Surrogate-model predictions for possibly hypothetical materials (not first-principles results).

Task: estimate the ML-r²SCAN result for La2Co2Ni [Immm].
Answer: reflectance at 633 nm 57.8 %